Surrogate-model predictions

{"formula": "zinc-blende GaAs", "sg": "F-43m, No. 216", "case": "defect pair of a substitutional Se impurity at the As site and a substitutional Li impurity at the Ga site", "xc": "surrogate HSE06 hybrid DFT", "association energy (energy cost of separating the pair) for Li(Ga)′ + Se(As)^• ⇌ (Li(Ga)–Se(As))^× [eV]": 0.85}
{"formula": "2H-MoS2", "sg": "P63/mmc", "case": "La on Mo's site next to Ti on Mo's site", "xc": "surrogate HSE06 hybrid DFT", "remark": "shallow levels aren't counted", "(3−/2−) triple acceptor level below the conduction band [eV]": 0.1}
{"formula": "diamond cubic Si", "sg": "Fd-3m", "case": "Se on Si's site next to interstitial Mn", "xc": "ML-HSE06 hybrid DFT", "remark": "shallow levels aren't counted", "(1+/2+) double donor level above the valence band [eV]": 0.18}
{"formula": "2H-WSe2", "sg": "P63/mmc", "case": "Be on W's site next to Nb on W's site", "xc": "ML-HSE06 hybrid DFT", "association energy (energy cost of separating the pair) for Be(W)′ + Nb(W)′ ⇌ (Be(W)–Nb(W))′′ [eV]": -0.23}
{"formula": "hexagonal GaN", "case": "defect pair of a substitutional Na impurity at the Ga site and a substitutional Mg impurity at the Ga site", "xc": "ML-HSE06 hybrid DFT", "association energy (energy cost of separating the pair) for neutral pair from neutral constituents [eV]": 0.82}
{"formula": "cubic AlAs", "case": "defect pair of a substitutional Se impurity at the As site and a substitutional Li impurity at the Al site", "xc": "surrogate HSE06 hybrid DFT", "association energy (energy cost of separating the pair) for Li(Al)^× + Se(As)^• ⇌ (Li(Al)–Se(As))^• [eV]": 0.64}
{"formula": "A-La2O3", "case": "defect pair of a substitutional Ge impurity at the La site and a substitutional Fe impurity at the La site", "xc": "estimated HSE06 hybrid DFT", "remark": "shallow levels aren't counted", "(1+/2+) double donor level below the conduction band [eV]": 4.37}
{"formula": "C", "sg": "Fd-3m", "case": "As on C's site next to Nb on C's site", "xc": "ML-predicted HSE06 hybrid DFT", "association energy (energy cost of separating the pair) for As(C)^• + Nb(C)′ ⇌ (As(C)–Nb(C))^× [eV]": 1.86}
{"formula": "monoclinic InGaZnO4", "sg": "P2/m, No. 10", "case": "defect pair of a substitutional W impurity at the In site and a substitutional As impurity at the Ga site, ordered alloy", "xc": "ML-HSE06 hybrid DFT", "remark": "shallow levels aren't counted", "(4+/5+) transition level above the valence band [eV]": 1.56}
{"formula": "α-quartz SiO2", "sg": "P3221, No. 154", "case": "defect pair of a substitutional Sr impurity at the Si site and a substitutional N impurity at the O site", "xc": "ML-estimated HSE06 hybrid DFT", "association energy (energy cost of separating the pair) for N(O)′ + Sr(Si)′′ ⇌ (N(O)–Sr(Si))′′′ [eV]": -1.85}
{"formula": "anatase (TiO2)", "case": "defect pair of an interstitial Mn atom and a substitutional Li impurity at the Ti site", "xc": "ML-HSE06 hybrid DFT", "association energy (energy cost of separating the pair) for EF at the CBM [eV]": 0.47}
{"formula": "wurtzite ZnO", "case": "defect pair of an interstitial C atom and a substitutional S impurity at the O site", "xc": "ML-HSE06 hybrid DFT", "association energy (energy cost of separating the pair) for EF at the VBM [eV]": 0.03}